Machine-learning estimates for known or invented materials (not calculations):

crystal  method  remark  density ρ [g/cm3]
non-crystalline Ge0.54Sb0.07Te0.39  ML-r²SCAN+rVV10  a learned potential made the glass  5.5